Machine-learning estimates, not calculations

According to ML-r2SCAN+rVV10, Cr3C2(001)/Ni(100) has a work of separation of 5.07 J/m².